* triclinic HfThGeAs2S6 [P-1]: ML-r²SCAN+rVV10 formation enthalpy -1.2 eV per atom
* rhombohedral SrTc(BO3)2 [R-3]: ML-r2SCAN formation enthalpy -2.5 eV per atom
* trigonal HfTi2Sn3B2O9N2 [P3]: ML-r2SCAN formation enthalpy -2.4 eV per atom
* Tl2CdSiTe4 [I-42m]: ML-r²SCAN+rVV10 formation enthalpy -0.3 eV per atom